Machine-learning estimates (not first-principles results)

When Li2V4O11 (C2/m) is calculated with ML-DFT-r2SCAN, the phonon band centre is 407 cm⁻¹.
When Mg4N2HBr (R-3m) is calculated with ML-DFT-r2SCAN, the phonon band centre is 400 cm⁻¹.
When SiTeP2O8 (C2/m) is calculated with ML-DFT-r2SCAN, the phonon band centre is 516 cm⁻¹.
We ran ML-r²SCAN+rVV10 on NbTb3O7 (Cmcm) and found that its phonon band centre is 323 cm⁻¹.
When Sn2MgO6 (P-31m) is calculated with ML-DFT-r2SCAN, the phonon band centre is 365 cm⁻¹.
We ran ML-DFT-r2SCAN on NaKTeO3 (P2_1/c) and found that its phonon band centre is 271 cm⁻¹.
When CuNb3O8 (Cm) is calculated with ML-r²SCAN+U, the phonon band centre is 353 cm⁻¹.
We ran ML-r²SCAN+rVV10 on Au3VRaKSe5 (P-1) and found that its phonon band centre is 121 cm⁻¹.
When Bi4RbCsO6F2 (C2) is calculated with ML-r²SCAN+rVV10, the phonon band centre is 222 cm⁻¹.
We ran ML-r²SCAN+U on Sr3Zr10O17 (P-6c2) and found that its phonon band centre is 315 cm⁻¹.
When RaN (Fm-3m) is calculated with ML-DFT-r2SCAN, the phonon band centre is 180 cm⁻¹.
We ran ML-DFT-r2SCAN on Ag4CsH5 (P4/mbm) and found that its phonon band centre is 472 cm⁻¹.
We ran ML-r²SCAN+rVV10 on BiScSe3 (P21/m) and found that its phonon band centre is 132 cm⁻¹.
When UTi2Si2Se6 (P-3m1) is calculated with ML-r²SCAN+rVV10, the phonon band centre is 182 cm⁻¹.
When V3Ca2O8 (C2/m) is calculated with ML-r²SCAN+U, the phonon band centre is 373 cm⁻¹.
When PtN (I4/mmm) is calculated with ML-DFT-r2SCAN, the phonon band centre is 364 cm⁻¹.
When Hg3V8Ba21Se40 (Pnma) is calculated with ML-r²SCAN+rVV10, the phonon band centre is 123 cm⁻¹.
When AlTlRbCsS4 (C2/c) is calculated with ML-DFT-r2SCAN, the phonon band centre is 173 cm⁻¹.
When Fe2CaO4 (Pbcm) is calculated with ML-r²SCAN+U, the phonon band centre is 341 cm⁻¹.
When WPb2Zn2Li7O12 (Pmn2_1) is calculated with ML-DFT-r2SCAN, the phonon band centre is 351 cm⁻¹.
We ran ML-DFT-r2SCAN on AlCuSeS (I2_12_12_1) and found that its phonon band centre is 217 cm⁻¹.
When C6TaO12 (Pcc2) is calculated with ML-DFT-r2SCAN, the phonon band centre is 651 cm⁻¹.
We ran ML-DFT-r2SCAN on RhGe (P2_13) and found that its phonon band centre is 168 cm⁻¹.
When AlSn4O6 (R-3c) is calculated with ML-r²SCAN+U, the phonon band centre is 318 cm⁻¹.